These calculated values have been blurred a little, so none is exact

According to approximate hybrid DFT (HSE06), a gallium–titanium defect pair (Ga_Zr–Ti_Zr) in baddeleyite (ZrO2) (remark: the host may rearrange around Ga_Zr–Ti_Zr(+1); the host may rearrange around Ga_Zr(+1)) has a binding energy (positive if bound) for Ga_Zr^+ + Ti_Zr^0 ⇌ (Ga_Zr-Ti_Zr)^+ of 0.43 eV.
According to approximate hybrid DFT (HSE06), a calcium–manganese defect pair (Ca_Ga–Mn_Ga) in hexagonal GaN has an E(-/0) - E_VBM of 1.25 eV.
At the approximate hybrid DFT (HSE06) level, a calcium–copper defect pair (Ca_Hf–Cu_i) in m-HfO2 shows a binding energy (positive if bound) for EF at midgap of 1.18 eV.
According to approximate hybrid DFT (HSE06), Sr on Hf's site next to Y on Hf's site in HfZrO4 (Pc) (an ordered alloy) has a binding energy (positive if bound) for EF at the CBM of -0.23 eV.
At the approximate hybrid DFT (HSE06) level, a carbon–chlorine defect pair (C_Si–Cl_C) in 4H-SiC (P63mc) (remark: C_Si–Cl_C can rearrange into a lower defect) shows an E(2+/3+) - E_VBM of 0.96 eV.
At the approximate hybrid DFT (HSE06) level, a gallium–sulfur defect pair (Ga_Si–S_O) in low quartz (SiO2) shows an E(+/2+) - E_VBM of 1.34 eV.
According to approximate hybrid DFT (HSE06), a lanthanum–zirconium defect pair (La_Al–Zr_Al) in α-Al2O3 (R-3c) (remark: some electrons of La_Al–Zr_Al(-2) may be the host's own) has a binding energy (positive if bound) for La_Al^0 + Zr_Al^- + e⁻ ⇌ (La_Al-Zr_Al)^2- of 0.65 eV.